the interface between Cr (110) and SnO (001) was studied in ML-r2SCAN+rVV10 (remark: this method failed a lab check), where its interfacial cleavage energy equals 1.6 J/m2.

Within ML-r2SCAN+rVV10, the interface between Bi (0001) and CaF2 (111) (remark: this method failed a lab check) is found to have an interfacial cleavage energy of 0.2 J/m2.